Neural-network predictions (not calculations)

ML-r2SCAN+rVV10 run on YRh2(110) [Fd-3m] grown on Au(111) [Fm-3m] (remark: this method failed a lab check) finished: work of separation = 3.1 J/m²
ML-DFT-r2SCAN run on amorphous W66Ca20Y14 (remark: a learned potential made the glass) finished: formation energy = 0.5 eV/atom
ML-DFT-r2SCAN run on KBa3RuO6 [R-3c], (01-12)-oriented surface, from the bulk band edges finished: ionization potential = 2.4 eV
ML-DFT-r2SCAN run on Ru in Ni at 700 K finished: free energy of segregation to grain boundaries = -0.2 eV
ML-DFT-HSE06 run on NaScO2 [P63/mmc] finished: estimated band gap = 5.8 eV
ML-DFT-r2SCAN run on Ga4CuAu3 [R-3m] finished: formation energy = -0.1 eV per atom
ML-r2SCAN+rVV10 run on RuAl(110) on a Ta-terminated TaN(10−12) (tungsten carbide type) substrate (remark: this method failed a lab check) finished: work of separation = 4.3 J/m²
ML-DFT-r2SCAN run on Mg9Ge5 [P63/m] finished: formation energy = -0.2 eV per atom
ML-DFT-r2SCAN run on CaScMn2P2Pd4Pt5 [P-3m1], (0001)-oriented surface finished: work function = 3.7 eV
ML-r2SCAN+U run on AcGaO4 [C2/c], (110)-oriented surface, from the bulk band edges finished: ionization potential = 5.1 eV
ML-DFT-r2SCAN run on Hf2ZrTi2Os5Ir5Al5 [P4mm], (001) surface finished: surface energy = 2.7 J/m²
an ML model of a dielectric-dependent hybrid with spin–orbit coupling run on interface of BaxPb1−xTiO3 (x = 0.5) with K0.5Na0.5Ta0.5Sb0.5O3, (001) orientation, at the in-plane lattice constant of SrTiO3 (remark: this method failed a lab check) finished: electron barrier from the first layer into the second = 1.4 eV
ML-r2SCAN+rVV10 run on amorphous Sn69Ca23Si8 oxide (remark: a learned potential made the glass) finished: Young's modulus = 105 GPa
ML-r2SCAN+rVV10 run on chromium sulfide chloride (CrSCl) [P-3m1] finished: bulk modulus = 36 GPa
ML-DFT-r2SCAN run on IrSi on diamond(001) finished: interface energy = 4.0 J/m²
ML-r2SCAN+rVV10 run on Tl2PO3 [C2/m] finished: shear modulus = 10 GPa